{"compound": "Na2ZnTeO6", "space_group": "#3", "method": "ML-r2SCAN+U", "mean electron mass [m_e]": 0.66}
{"compound": "Au2Ga2SiO4", "space_group": "#81", "method": "ML-r2SCAN meta-GGA", "mean electron mass [m_e]": 0.38}